Output of a DFT surrogate for materials that may not exist:

With ML-r2SCAN with HSE06 band edges, we obtain for Hg on Zr's site in Ba7Zr(BO3)6 (R-3) (remark: further charges may be stable) a transition level ε(0/1−) measured from the VBM of 1.3 eV.
Calculations on I4₁md NbP (001)/P3̄m1 MgAl₂C₂ (101̄1), fit 2 with ML-r2SCAN+rVV10 with HSE06 band edges (remark: this method failed a lab check) yield an n-type barrier height of 1.3 eV.
With ML-HSE06, we obtain for Li4AlLuO2N2 (Pmmn) a predicted bandgap energy of 3.5 eV.
Calculations on Ni(Sn) in stannite-type Ag₂ZnSnS₄ (optimal growth conditions for forming the defect) with ML-r2SCAN with HSE06 band edges (remark: further charges may be stable) yield a defect formation energy with E_F halfway between the VBM and CBM of 1.5 eV.
With ML-r2SCAN, we obtain for Ti₇TaFe₈ (#221) a formation enthalpy of -0.2 eV/atom.
With ML-r2SCAN, quasi-harmonic to first order, we obtain for Y₇GaN₈ (#119) a mean linear thermal expansion coefficient at 300 K from r2SCAN of 9 10⁻⁶/K.
With ML-r2SCAN+rVV10, we obtain for monolayer WSSe (S side down) on TaC(100) an unrelaxed W_sep of 0.7 J/m².
With ML-HSE06, we obtain for V(Sr) in Sr₁₀As₄POsS₅ (#16) (remark: further charges may be stable) a transition level ε(0/1−) measured from the VBM of 0.4 eV.
With ML-r2SCAN, we obtain for glassy Si₀.₆₈Mg₀.₂Y₀.₁₂O₁.₂₆₅N₀.₃₁₆ (remark: a learned potential made the glass) a predicted gap with tail states of 3.7 eV.
Calculations on Li(Zn) in Zn₃BeSe₄ (#215) with ML-HSE06 (remark: further charges may be stable) yield a transition level ε(0/1−) measured from the VBM of 0.1 eV.
With ML-r2SCAN+U, we obtain for CaLaNiTaO₆ (#7) a shear modulus of 77 GPa.
With ML-r2SCAN, we obtain for a Mg₃La₂GeS₄(010) slab (#8) a VBM depth below vacuum of 4.0 eV.